Estimates, from a fitted model

For each compound: ML-estimated rigidity [GPa]; ML-estimated mean atomic volume [Å³ per atom]; ML-estimated modulus of elasticity [GPa]; ML-estimated heat conductivity [W/(m K)]; ML-estimated formation enthalpy [eV per atom]
Ga2O | 34.5 15.35 90 17.5 -1.1
Zn0.74Fe0.18Mg0.076Ca0.004Al2O4 | 103 9.57 270 7.4 -3.1
CsZnF3 | 23.0 17.15 58 2.01 -2.9
P6₃/mmc La₀.₇₅Eu₀.₂₅AsAu | 38.3 23.4 100 1.44 -1.1
DyPd₀.₇₄Bi₀.₈₈Sb₀.₈₈ | 29.3 24.6 79 10.0 -0.9
K₀.₉Na₀.₁F | 16.6 18.56 42 3.28 -2.9
Zn₀.₇₄Co₀.₀₀₅₄Fe₀.₁₇₄₆Mg₀.₀₈Al₂O₄ | 103 9.57 260 7.7 -3.1
Ga₃Zr₅ | 63 20.2 160 5.2 -0.59
Nb₀.₂₅Al₀.₇₅Cr₂ | 98 13.19 240 10.4 -0.13
CoCl3 | 13.6 21.5 35 1.89 -0.9
Zn₄V₂Mn₃H₃N₁₂ | 46.1 11.25 120 5.0 -0.35
Sb6Fe23 | 41.3 13.77 120 12.9 -0.01
I4/mmm Ir₈N | 172 13.34 420 38.6 0.16
SrAl2Bi2As6O22 | 41.3 13.10 100 1.72 -1.9
Ba₀.₉₂Ni₄Sb₂Sn₁₀ | 40.1 22.6 100 17.7 -0.32
P-3m1 Mg₃Sb₀.₉₆₅₁As₀.₀₂₉₈Bi₀.₉₉₅Te₀.₀₁ | 15.0 26.6 39 1.23 -0.43
AlLiK₂P₂ | 20.5 23.0 51 2.14 -0.79
TaNbAl | 92 17.02 240 12.4 -0.28
TbScSi | 50 22.7 130 6.6 -0.78
ZnGd₂SrO₅ | 66 13.67 160 1.83 -3.2
Ca₁.₉₉Zn₀.₀₁LaTaN₄ | 53 16.06 130 2.84 -1.4
Fe₀.₉₇Ni₀.₀₃ | 76 11.79 200 68 0.01
Nd2SrGa2O7 | 82 12.60 200 2.95 -3.1
VCoSm₂Sb₂ | 44.6 21.9 120 1.86 -0.79